# Properties predicted by machine learning for real and hypothetical materials

Hf3Si5 (P-62m) was studied in ML-r2SCAN, where its shear modulus equals 87 GPa.
Within ML-r²SCAN+rVV10, TlOsBr6 (C2/c) is found to have a mean electron effective mass of 3.3 m_e.
monolayer PdSe2 on PtTe was studied in ML-r²SCAN+rVV10 with HSE06 band edges (remark: this method failed a lab check), where its electron barrier equals 1.10 eV.
Within ML-HSE06+SOC, In0.375Ga0.625As/Cd0.6875Mg0.3125S0.875Se0.125 on In0.25Ga0.75As(001) (remark: this method failed a lab check) is found to have a hole barrier from the first layer into the second of 1.59 eV.
the AlP/AlSb0.75As0.25 interface, strained to GaSb (001) was studied in ML-HSE06+SOC (remark: this method failed a lab check), where its hole barrier from the first layer into the second equals -0.49 eV.
Within ML-r2SCAN, Cu2MoO3 (Immm, orthorhombic) is found to have a predicted band gap of 0.00 eV.
F in the Al matrix (T = 500 K) was studied in ML-r2SCAN, where its free energy of segregation to grain boundaries equals -0.77 eV.
Pb3(BO3)2(0 0 1) surface (C2/m, monoclinic) (from the bulk band edges) was studied in ML-HSE06, where its ionization energy equals 5.66 eV.
Within ML-r2SCAN, Sc4PdMn2Al (C2/c, monoclinic) is found to have a bulk modulus of 76 GPa.
a MgCu2(111)/Al(100) stack was studied in ML-r²SCAN+rVV10 (remark: this method failed a lab check), where its work of separation equals 3.09 J/m².
Within ML-HSEsol, Tl4HfO2(O2)2 (P2_12_12, orthorhombic) is found to have a predicted band gap of 1.90 eV.
Ba3Hf on amorphous Al2O3 was studied in ML-r2SCAN (remark: a learned potential made the glass; this method failed a lab check), where its effective work function equals 3.27 eV.
Within ML-r²SCAN+rVV10, CsKCa6Si2As2 (P2/m, monoclinic) is found to have a bulk modulus of 22.6 GPa.
Within ML-r²SCAN with HSE06 band edges, N vacancy in Sr2NbN3 (C2/c) (in the growth that favours it most) (remark: further charges may be stable) is found to have a formation energy with Fermi level in mid gap of 0.18 eV.
A Si-on-Sb substitution (Si_Sb) in gallium antimonide (F-43m, cubic) was studied in ML-r²SCAN+rVV10 with HSE06 band edges (remark: further charges may be stable), where its transition level above valence band (0/-1) equals 0.01 eV.
A dilute In solute in Pd (Fm-3m) was studied in ML-r2SCAN, where its heat of solution from its element equals -2.00 eV.